Compound & Symmetry & Method & Remark & Result \\
\hline
amorphous Si76Y14B10 oxide & - & ML-r2SCAN with HSE06's shift & a learned potential made the glass; this method failed a lab check & n (λ = 633 nm) 1.541 \\
Tb3TaTi3W2 & P21/m & ML-r²SCAN & - & localized surface plasmon resonance quality factor −ε$_1$/ε$_2$ at 633 nm 0.06 \\
In$_2$Ge$_2$Pt & C2/m & ML-r²SCAN & - & small-sphere absorption in water over the 700–1350 nm range 3.85 μm²/μm³ \\
Pd$_3$GaTi$_5$Mg$_2$ & P-6m2 & ML-r²SCAN & - & ρ$_{calc}$ 6.18 g/cm^3 \\
Mn2RhIr3Sb4 & P-4m2 & ML-r²SCAN & - & spin polarization P of the electric current 28 % \\
Cs3AlO3 & P21/c & ML-r²SCAN & - & estimated slope of the minimum direct gap vs. ln(V/V$_0$) -5.71 eV \\
In0.5625Ga0.4375As/AlP on InP(001) & - & ML-HSE06 + SOC & - & estimated band gap E$_g$ of In$_{0.5625}$Ga$_{0.4375}$As 0.60 eV \\
MgCo$_2$As$_2$O$_8$ & P2$_1$/c & ML-r2SCAN+U & - & elastic modulus c$_{12}$ 62 GPa \\
K2Fe2O3 & P21/c & ML-r2SCAN+U+rVV10 & - & E 59 GPa \\
Au$_3$AgGa$_6$Zn$_2$Sr$_3$ & Cm & ML-r²SCAN & - & imaginary part of the dielectric constant due to interband transitions at 1 eV 30.9 \\
MgZn$_3$S$_4$(001) slab & I-42m & ML-r²SCAN & - & estimated surface bandgap E$_g$ 2.99 eV \\
FeRb$_2$F$_6$ & Immm & ML-r2SCAN+U & - & phonon band centre 232 cm^-1 \\
AlIn$_2$P$_3$ & I-4m2 & ML-r2SCAN+rVV10 and r2SCAN & - & hole-polaron binding energy E$_b$ 14.9 meV \\
MgNa$_3$Rb$_3$Br$_8$ & R-3m & ML-r2SCAN+rVV10 & - & E$_{CB2}$ − E$_{CB1}$ 1.32 eV \\
Si$_{11}$As$_4$ & F-43m & ML-r²SCAN & - & largest phonon band gap 32 cm^-1 \\
SrPbN2 & P21/c & ML-r²SCAN & - & zero-point vibrational energy 49.1 meV per atom \\
In$_2$ZnSnTe$_4$ & Fmm2 & ML-r2SCAN+rVV10 & - & imaginary part of the dielectric constant due to interband transitions at 1.5 eV 8.1 \\
In5Al2 & P-1 & ML-r²SCAN & - & elastic modulus c$_{11}$ 63 GPa \\
SnZrSr$_2$O$_6$ & Fm-3m & ML-r²SCAN & - & vibrational contribution to the free energy at 200 K 41.8 meV per atom \\
MgMn$_2$Tl$_2$I$_6$ & P2$_1$/m & ML-HSE06 & - & bandgap calculated with spin–orbit coupling (SOC) 3.05 eV \\
Mn4GaO8 & C2/m & ML-r2SCAN+U & - & longitudinal sound velocity 6.32 km/s \\
V$_4$GaTe$_8$ & F-43m & ML-r2SCAN+rVV10 & - & DOS at E$_F$ 0.170 per eV per atom \\
La$_4$O$_4$Se$_3$ & P1 & ML-HSE06 & - & bandgap calculated with spin–orbit coupling (SOC) 2.22 eV \\
K2HgO2 & I4/mmm & ML-r²SCAN & - & largest phonon band gap 310 cm^-1 \\